These calculated values have been blurred a little, so none is exact

A nearest-neighbor pair of a V_B vacancy and an O_N substitution in h-BN was studied in approximate HSE06 (remark: v_B can rearrange into a lower defect), where its binding energy (positive if they attract) (Fermi level at mid-gap) equals 3.64 eV.
The first-neighbour pair formed by the B_Si substitutional defect and the B_Ge substitutional defect in zinc-blende SiGe (an ordered alloy) was studied in approximate HSE06 (remark: at or just beyond a band edge in HSE06), where its ε(0/-2) referenced to the valence band edge equals 0.19 eV.
The C_O-Si_Al complex in sapphire (Al2O3) was studied in approximate HSE06 (remark: C_O–Si_Al(+5) has rearranged away from the named sites; C_O–Si_Al(+5) may not be converged; the host may rearrange around C_O–Si_Al(+5)), where its transition level for +5/+3 relative to the VBM equals 1.47 eV.
Within approximate HSE06, Mg at a site normally held by Ga next to the F-on-N substitution in wurtzite GaN is found to have a +1/-1 level relative to the VBM of 3.4 eV.
Within approximate HSE06, Fe_int^0 in BeO (wurtzite, unpaired electrons: 2) is found to have a migration energy (within the (0 0 1) plane) of 0.97 eV.
Within approximate HSE06 hybrid DFT, F in an interstitial position next to vanadium substituting for Si in 4H-SiC is found to have a transition level below conduction band (+1/0) of 2.64 eV.
Within approximate HSE06, Sb interstitial, q = -1 in Y2O3 (bixbyite) is found to have a diffusion barrier (in all three dimensions) of 1.6 eV.
The nearest-neighbour configuration of substitutional Ti on the Zr site and the Sc-on-Zr substitution in m-ZrO2 was studied in approximate HSE06, where its -1/-2 thermodynamic level (from VBM) equals 4.23 eV.
Within approximate HSE06, substitutional As on the Ga sublattice next to a V_Ga vacancy in zinc-blende GaAs (F-43m) (remark: As_Ga–v_Ga can rearrange into a lower defect) is found to have a position of the 0/-1 level above the VBM of 0.48 eV.
Within approximate HSE06, S on O's site next to interstitial H in quartz (SiO2) (P3221) is found to have a binding energy (positive if they attract) (Fermi level at the conduction band's bottom) of 0.57 eV.
Within approximate HSE06, the 1NN complex of Au occupying one Si site with substitutional Ge on the Si site in diamond cubic Si (Fd-3m) (remark: at or just beyond a band edge in HSE06) is found to have an energy of the +2/+1 transition above the valence band top of -0.31 eV.
Within approximate HSE06, Ta at a site normally held by Mo as a nearest neighbour of Cl occupying one S site in 2H-MoS2 (P63/mmc) is found to have a binding energy (positive if they attract) (Cl_S(+1) + Ta_Mo(-1) → Cl_S–Ta_Mo(0)) of 0.59 eV.
Ga substituting for Hf with substitutional N on the O site as its nearest neighbour in Hf0.5Zr0.5O2 in hafnia's polar orthorhombic form, with Hf and Zr in alternate (001) planes was studied in approximate HSE06 (remark: Ga_Hf–N_O(-4) can rearrange into a lower defect; some electrons of Ga_Hf–N_O(-4) may be the host's own; the host may rearrange around Ga_Hf–N_O(-4); some electrons of Ga_Hf(-3) may be the host's own; the host may rearrange around Ga_Hf(-3)), where its binding energy (positive if they attract) (Ga_Hf(-3) + N_O(-1) → Ga_Hf–N_O(-4)) equals -0.58 eV.
Nitrogen at an oxygen site next to substitutional yttrium on the tin sublattice in litharge-type SnO was studied in approximate HSE06 (remark: N_O–Y_Sn(0) has rearranged away from the named sites), where its E_B (neutral) equals 0.7 eV.
F on O's site next to interstitial H in HfSiO4 (I41/amd) was studied in approximate HSE06 (remark: the host may rearrange around F_O–H_i(-2); some electrons of F_O–H_i(-4) may be the host's own), where its energy of the -2/-4 transition above the valence band top equals 7.31 eV.
Within approximate HSE06, a complex of Mg occupying one Hf site and substitutional Ta on the Hf site at nearest-neighbour separation in monoclinic HfO2 is found to have a binding energy associated with Mg_Hf(-2) + Ta_Hf(0) → Mg_Hf–Ta_Hf(-2) of -0.24 eV.
Within approximate r2SCAN, Cr migration by the interstitial mechanism in ZnO (P63mc) (wurtzite, charge +3, unpaired electrons: 3) is found to have a rate-limiting migration barrier (within the (0 0 1) plane) of 1.23 eV.
Within approximate r2SCAN, interstitial Ge atoms in charge state +2 in bulk 2H-WS2 (remark: r2SCAN's barrier changed by -0.18 eV from the smaller supercell to the larger, so it may not be converged in the cell's size) is found to have a migration barrier (within the (0 0 1) plane) of 1.67 eV.
Within approximate HSE06, the Zn_In-V_P complex in zinc-blende InP is found to have a +2/0 thermodynamic level below the CBM of 1.04 eV.
Be at a Ga site next to Ti at a Ga site in β-Ga2O3 (C2/m) was studied in approximate HSE06, where its complex binding energy for total charge 0 equals 0.85 eV.
W at an In site beside substitutional Ga on the Zn sublattice in InGaZnO4 (P2/m) (an ordered alloy) was studied in approximate HSE06, where its complex binding energy for total charge +2 equals -0.53 eV.
A magnesium vacancy next to a V_Mg vacancy in rock-salt MgO was studied in approximate HSE06 (remark: v_Mg–v_Mg(0) can rearrange into a lower defect; the host may rearrange around v_Mg–v_Mg(0)), where its position of the 0/-2 level above the VBM equals 2.06 eV.
Substitutional Ti on the Si site and substitutional Mg on the Si site on neighbouring sites in β-Si3N4 was studied in approximate HSE06, where its binding energy (positive if they attract) (Mg_Si(-2) + Ti_Si(0) → Mg_Si–Ti_Si(-2)) equals 0.09 eV.
Mg on the Al sublattice with the C_N substitutional defect as its nearest neighbour in wurtzite AlN (P63mc) was studied in approximate HSE06, where its complex binding energy, C_N(0) + Mg_Al(-1) → C_N–Mg_Al(-1) equals 0.14 eV.